Machine-learning estimates, not calculations

We ran surrogate HSE06 on Mn$_{\mathrm{i}}$–Ta$_{\mathrm{W}}$ in 2H-tungsten(IV) selenide and found that its association energy (Fermi level at the conduction band minimum, isolated defects minus complex) is 0.39 eV.
We ran ML-HSE06 on C$_{\mathrm{i}}$–Sb$_{\mathrm{C}}$ in 4H-carborundum and found that its association energy (neutral defects, isolated defects minus complex) is 1.51 eV.
We ran ML-HSE06 on Ga on Ce's site next to interstitial Cu in ceria (CeO2) (Fm-3m) and found that its association energy (Ga$_{\mathrm{Ce}}^{1-}$ + Cu$_{\mathrm{i}}^{1-}$ ⇌ (Ga$_{\mathrm{Ce}}$–Cu$_{\mathrm{i}}$)$^{2-}$, isolated defects minus complex) is 1.24 eV.
We ran ML-predicted HSE06 on Si$_{\mathrm{Hf}}$–Be$_{\mathrm{Hf}}$ in monoclinic hafnium dioxide and found that its association energy (Be$_{\mathrm{Hf}}^{1+}$ + Si$_{\mathrm{Hf}}^{1+}$ ⇌ (Be$_{\mathrm{Hf}}$–Si$_{\mathrm{Hf}}$)$^{2+}$, isolated defects minus complex) is 1.02 eV.
We ran ML-predicted HSE06 on Va$_{\mathrm{O}}$–Va$_{\mathrm{O}}$ in monoclinic zirconium oxide (P2$_1$/c) and found that its association energy (Va$_{\mathrm{O}}^{1-}$ + Va$_{\mathrm{O}}^{0}$ ⇌ (Va$_{\mathrm{O}}$–Va$_{\mathrm{O}}$)$^{1-}$, isolated defects minus complex) is 0.3 eV.
When Fe$_{\mathrm{i}}$–Sc$_{\mathrm{Ga}}$ in beta-gallia is calculated with ML-HSE06, the association energy (Sc$_{\mathrm{Ga}}^{0}$ + Fe$_{\mathrm{i}}^{2+}$ ⇌ (Sc$_{\mathrm{Ga}}$–Fe$_{\mathrm{i}}$)$^{2+}$, isolated defects minus complex) is 0.07 eV.
When Cu$_{\mathrm{i}}$–N$_{\mathrm{O}}$ in wurtzite beryllia (P6$_3$mc) is calculated with estimated HSE06, the association energy (N$_{\mathrm{O}}^{0}$ + Cu$_{\mathrm{i}}^{2+}$ ⇌ (N$_{\mathrm{O}}$–Cu$_{\mathrm{i}}$)$^{2+}$, isolated defects minus complex) is 1.2 eV.
We ran estimated HSE06 on Mg$_{\mathrm{Si}}$–Au$_{\mathrm{Si}}$ in diamond cubic elemental silicon (Fd$\bar{3}$m) and found that its association energy (neutral defects, isolated defects minus complex) is 2.08 eV.
When N$_{\mathrm{O}}$–Mg$_{\mathrm{Ge}}$ in quartz-type germanium oxide is calculated with ML-predicted HSE06, the association energy (Mg$_{\mathrm{Ge}}^{2-}$ + N$_{\mathrm{O}}^{1-}$ ⇌ (Mg$_{\mathrm{Ge}}$–N$_{\mathrm{O}}$)$^{3-}$, isolated defects minus complex) is -1.98 eV.
We ran surrogate HSE06 on Re on Sn's site next to interstitial H in romarchite (SnO) and found that its association energy (Fermi level in the middle of the gap, isolated defects minus complex) is -0.06 eV.
We ran ML-estimated HSE06 on Mg on B's site next to a vacancy of N in BN (F-43m) and found that its association energy (Mg$_{\mathrm{B}}^{1-}$ + Va$_{\mathrm{N}}^{2+}$ ⇌ (Mg$_{\mathrm{B}}$–Va$_{\mathrm{N}}$)$^{1+}$, isolated defects minus complex) is 3.79 eV.
When Cl$_{\mathrm{i}}$–N$_{\mathrm{O}}$ in zincite (zinc(II) oxide) is calculated with ML-HSE06, the association energy (N$_{\mathrm{O}}^{3+}$ + Cl$_{\mathrm{i}}^{1+}$ ⇌ (N$_{\mathrm{O}}$–Cl$_{\mathrm{i}}$)$^{4+}$, isolated defects minus complex) is -0.86 eV.